Machine-learning estimates, not calculations

the Sb2Te(0001)/CoSi2(110) interface was studied in ML-r²SCAN+rVV10, where its work of separation (WoS) equals 1.26 J m-2.